| compound | space group | system | method | remark | result |
|---|---|---|---|---|---|
| Ra$_{6}$Sb$_{7}$O$_{21}$ | R$\bar{3}$, No. 148 | - | ML-r2SCAN meta-GGA | - | bulk elastic modulus 123 GPa |
| CdTe$_{0.6875}$Se$_{0.3125}$/Mg$_{0.9375}$Zn$_{0.0625}$Te heterostructure grown on Cd$_{0.5625}$Mg$_{0.4375}$Te(001) | - | - | ML-HSE06+SOC | this method failed a lab check | ΔE$_{v}$ (first layer relative to the second layer) 0.51 eV |
| Ba7Cu7Ge8H7Au7 | P4/nmm | - | ML-r2SCAN meta-GGA | - | heat of formation -0.44 eV per atom |
| Gd6V5 | C2/m | (112) surface | ML-r2SCAN+rVV10 | - | E$_{vac}$ − E$_{F}$ 3.31 eV |
| MnGe$_{3}$O$_{8}$ | Cmmm, No. 65 | - | ML-r2SCAN meta-GGA | - | effective mass of electrons 1.50 m_e |
| Ba3RaSc2Ta2O12 | Pn-3m | - | ML-r2SCAN meta-GGA | - | elastic shear modulus 104 GPa |
| lithium zirconium nitride (LiZr$_{2}$N$_{3}$) | Cmcm, No. 63 | - | ML-r2SCAN meta-GGA | - | predicted bandgap 0.86 eV |
| palladium rhodium oxide (Pd$_{2}$RhO$_{4}$) | C2/m, No. 12 | (010) slab | ML-r2SCAN meta-GGA | - | E$_{vac}$ − E$_{F}$ 5.40 eV |